Estimated by a model fitted to DFT

| compound | space group | case | method | remark | result |
|---|---|---|---|---|---|
| 4H-silicon carbide | - | complex of Ge substituting for C and Sc substituting for Si | ML-HSE06 | shallow levels aren't counted | (+3/+2) triple donor level above the valence band 0.14 eV |
| monoclinic hafnium oxide | - | complex of C substituting for Hf and Mo substituting for Hf | ML-estimated HSE06 | - | E_b (positive means attraction) for C(Hf)× + Mo(Hf)• -> (C(Hf)–Mo(Hf))• 0.69 eV |
| diamond-cubic silicon | - | Sb–vacancy pair moving on the Si sublattice, doubly negative | ML-predicted HSE06 | - | migration barrier 1.26 eV |
| alpha-alumina | R-3c | complex of an O-on-Al antisite defect and an interstitial Be atom | surrogate HSE06 | - | E_b (positive means attraction) for E_F at the CBM 3.79 eV |